Learned estimates of DFT results for possibly hypothetical materials

[ML-r2SCAN+rVV10] CuCdHgYS4 in P222_1, (100) surface: surface energy γ = 0.59 J m-2
[ML-r2SCAN+rVV10] SrY5CuW2O13Cl5 in P-1, (001) surface: surface energy γ = 0.59 J m-2